Estimates, from a fitted model

ML-estimated band gap [eV]
MgSiNP 2.72
PdHg3(TeF3)2 2.17
Sr0.95Ba0.05SiH2O4 6.98
Ba2SiTe4 1.75
ZnCdGe2As4 0.86
Ca0.95Ba0.05Ga2Se4 2.83
Sn0.96Cu0.002Co0.008Mo0.03O2 3.72
Hf2N2O 2.90
Cd0.12Zn0.88S 3.35
KNaSe0.15Te0.85 2.55
LaSeBr 2.88
Ag2S4SiCd 2.72
EuCeAgSe3 1.79
Nb2Pb3O8 3.73
GaB0.05P0.95 2.14
La0.82Y0.18H3 2.07
TiAgSe2 0.44
Sn0.75Ge0.25Se 0.91
SbCl (No. 12) 1.45
Sr2V4Ru3O18 1.06
CsTlHg3Te2S2 1.21
Nd0.05Sm0.95N 1.35
Ba2Ni0.1Zn0.9TeO6 3.63
P-3m1 SnS1.8Se0.2 1.96